Task: estimate the ML-HSE06 + SOC result for the HgxMg1−xSe (x = 0.125)/MgSe1−xTex (x = 0.125) heterojunction, (001) orientation, at the in-plane lattice constant of ZnTe (remark: this method failed a lab check).
Answer: valence band lineup (first layer measured from the second layer) -0.09 eV

Q: What does ML-HSE06 + SOC give for the AlSb/In0.5Al0.1875Ga0.3125P heterojunction, (001) orientation, at the in-plane lattice constant of AlP0.75Sb0.25 (remark: this method failed a lab check)?
A: The valence band lineup (first layer measured from the second layer) is 1.23 eV.

Q: What does ML-HSE06 + SOC give for the GaAs1−xPx (x = 0.625)/ZnSe heterojunction, (110) orientation, at the in-plane lattice constant of Si0.93Ge0.07 (remark: this method failed a lab check)?
A: The valence band lineup (first layer measured from the second layer) is 0.55 eV.

Task: estimate the ML-HSE06 + SOC result for the InxGa1−xP (x = 0.25)/AlxGa1−xAs (x = 0.4375) heterojunction, (001) orientation, at the in-plane lattice constant of AlAs0.0625P0.9375 (remark: this method failed a lab check).
Answer: valence band lineup (first layer measured from the second layer) -0.33 eV

Task: estimate the ML-HSE06 + SOC result for the Si1−xGex (x = 0.125)/ZnxMg1−xS (x = 0.0625) heterojunction, (001) orientation, at the in-plane lattice constant of Si (remark: this method failed a lab check).
Answer: valence band lineup (first layer measured from the second layer) 2.13 eV

Q: What does ML-HSE06 + SOC give for the AlAs1−xSbx (x = 0.6875)/In0.1875Al0.75Ga0.0625As0.25Sb0.75 heterojunction, (001) orientation, at the in-plane lattice constant of GaSb (remark: this method failed a lab check)?
A: The valence band lineup (first layer measured from the second layer) is -0.10 eV.

Task: estimate the ML-HSE06 + SOC result for the In0.4375Al0.5625P0.1875Sb0.8125/InxGa1−xSb (x = 0.4375) heterojunction, (001) orientation, at the in-plane lattice constant of InAs (remark: this method failed a lab check).
Answer: valence band lineup (first layer measured from the second layer) -0.44 eV

Task: estimate the ML-HSE06 + SOC result for the ZnxMg1−xS (x = 0.25)/ZnS1−xSex (x = 0.5625) heterojunction, (110) orientation, at the in-plane lattice constant of Ge (remark: this method failed a lab check).
Answer: valence band lineup (first layer measured from the second layer) -1.16 eV

Q: What does ML-HSE06 + SOC give for the AlxGa1−xAs (x = 0.0625)/In0.25Ga0.75As0.625Sb0.375 heterojunction, (001) orientation, at the in-plane lattice constant of InP (remark: this method failed a lab check)?
A: The valence band lineup (first layer measured from the second layer) is -0.25 eV.

Task: estimate the ML-HSE06 + SOC result for the CdS1−xTex (x = 0.875)/CdxMg1−xTe (x = 0.625) heterojunction, (001) orientation, at the in-plane lattice constant of CdTe (remark: this method failed a lab check).
Answer: valence band lineup (first layer measured from the second layer) 0.20 eV

Q: What does ML-HSE06 + SOC give for the InxGa1−xSb (x = 0.625)/In0.4375Ga0.5625As0.25Sb0.75 heterojunction, (110) orientation, at the in-plane lattice constant of InP (remark: this method failed a lab check)?
A: The valence band lineup (first layer measured from the second layer) is 0.28 eV.

Q: What does ML-HSE06 + SOC give for In0.5625Ga0.4375As/GaP0.4375Sb0.5625 on InP(001) (remark: this method failed a lab check)?
A: The valence band lineup (first layer measured from the second layer) is -0.31 eV.